Predictions of a model fitted to DFT for known or invented materials:

We ran ML-r²SCAN on MnCuPt2Rh4O12 (Cmmm) and found that its estimated energy band gap is 0.0 eV.